According to ML-r2SCAN + SOC, orthorhombic Lu$_2$Te$_2$BrF [Pmm2] has a spin splitting of the conduction band of 1 meV.
At the ML-r2SCAN + SOC level, MgAlVS4 [Imma] shows a spin splitting of the conduction band of 0 meV.
At the ML-r2SCAN + SOC level, triclinic PaNaO$_3$ [P$\bar{1}$] shows a spin splitting of the conduction band of 0 meV.
At the ML-r2SCAN + SOC level, monoclinic BiTl$_2$SbS$_4$ [P2/m] shows a spin splitting of the conduction band of 0 meV.
According to ML-r2SCAN + SOC, orthorhombic YRb$_2$CsO$_5$ [Immm] has a spin splitting of the conduction band of 0 meV.
According to ML-r2SCAN + SOC, trigonal GaUNa$_2$Cl$_6$ [P$\bar{3}$] has a spin splitting of the conduction band of 0 meV.
According to ML-r2SCAN + SOC, RbLa(CO3)2 [C2/c] has a spin splitting of the conduction band of 0 meV.
According to ML-r2SCAN + SOC, tetragonal TiBaCu$_2$S$_4$ [I$\bar{4}$2m] has a spin splitting of the conduction band of 0 meV.
According to ML-r2SCAN + SOC, gamma-yttrium trihydride [P$\bar{3}$c1] has a spin splitting of the conduction band of 0 meV.
At the ML-r2SCAN + SOC level, tetragonal ordered Mg$_{0.25}$Cd$_{0.25}$Zn$_{0.5}$S [I$\bar{4}$2m] shows a spin splitting of the conduction band of 0 meV.
At the ML-r2SCAN + SOC level, tetragonal RbSCl [I4/mmm] shows a spin splitting of the conduction band of 0 meV.
According to ML-r2SCAN + SOC, monoclinic ordered PtSe$_{0.5}$S$_{1.5}$ [Pm] has a spin splitting of the conduction band of 25 meV.
At the ML-r2SCAN + SOC level, orthorhombic sulfur trioxide [Pnma] shows a spin splitting of the conduction band of 0 meV.
According to ML-r2SCAN + SOC, orthorhombic Sr$_9$As$_{16}$Te$_9$ [Pmn2$_1$] has a spin splitting of the conduction band of 0 meV.
At the ML-r2SCAN + SOC level, Rb3Mg2AsO6 [C2/m] shows a spin splitting of the conduction band of 0 meV.
According to ML-r2SCAN + SOC, hexagonal HgMg$_2$Se$_3$ [P6$_3$/mcm] has a spin splitting of the conduction band of 0 meV.